Surrogate-model predictions

Nb (110) (Im3̄m) on SrPd₂ (100) (Fd3̄m) was studied in ML-estimated r2SCAN+rVV10, where its work of separation equals 3.19 J/m².

Im-3m Nb(110) on I4/m Nb5Se4(110) was studied in ML-estimated r2SCAN+rVV10, where its work of separation equals 2.84 J/m².

TbZn (100) (Pm3̄m) on NbN (100) (Fm3̄m) was studied in ML-estimated r2SCAN+rVV10, where its work of separation equals 2.61 J/m².

Within ML-estimated r2SCAN+rVV10, a Cu₃Au (111)/YSi (010) (CrB type) stack (remark: this method has passed no lab check, and failed one on pairs that react) is found to have a work of separation of 2.64 J/m².

Within ML-estimated r2SCAN+rVV10, Ta₅N₆ (0001) (P6₃/mcm) on OsP₂ (010) (Pnnm) (remark: this method failed a lab check: work of separation) is found to have a work of separation of 2.91 J/m².

Within ML-estimated r2SCAN+rVV10, I4/mmm TiAl3(112) on Pnma YScO3(110) (remark: this method failed a lab check: work of separation) is found to have a work of separation of 1.65 J/m².

ZrSi (111) (Cmcm) on MgAl₂Se₄ (0001) (R3̄m) was studied in ML-estimated r2SCAN+rVV10 (remark: this method failed a lab check: work of separation), where its work of separation equals 0.42 J/m².

Ba₂ZnO₃ (001) (C2/c) on SrHfO₃ (010) (Pnma) was studied in ML-estimated r2SCAN+rVV10, where its work of separation equals 1.81 J/m².